Y3Cu4Zn2 (C2/m) | ML-r²SCAN | energy width ΔE of the hyperbolic window: 0.000 eV